Calculated results with some random noise added

| Formula | Space group | System | Method | Result |
|---|---|---|---|---|
| CoSi2 | Fm-3m | W on Co moving with a neighbouring V_Co, fluorite-type | approximate r2SCAN | long-range migration barrier (in all three dimensions) 2.59 eV |
| BN | - | Zn interstitial with charge 0, hexagonal | approximate r2SCAN | migration barrier (within the (0 0 1) plane) 0.33 eV |
| MoS2 | - | interstitially diffusing Zn with charge 0, bulk 2H | approximate r2SCAN | kinetic barrier to long-range diffusion (within the (0 0 1) plane) 1.1 eV |
| bixbyite Sc2O3 | - | interstitial Zr carrying total charge +2 | approximate r2SCAN | migration enthalpy (in all three dimensions) 1.94 eV |
| ZnTe | F-43m | C interstitial carrying total charge 0, zinc-blende | approximate r2SCAN | rate-limiting migration barrier (in all three dimensions) 0.96 eV |
| Al2O3 | - | Cu atom at an interstitial site, q = +1, θ-phase | approximate r2SCAN | migration barrier (along [0 1 0]) 0.53 eV |
| TiO2 | P42/mnm | Ta_Ti–V_Ti complex in charge state -3, rutile | approximate HSE06 | migration enthalpy (along [0 0 1]) 2.22 eV |
| In0.5Ga0.5As, with In and Ga in alternate (001) planes (the real alloy is mostly random) | - | interstitial Pd atoms in charge state 0 | approximate HSE06 | migration barrier (within the (0 0 1) plane) 0.18 eV |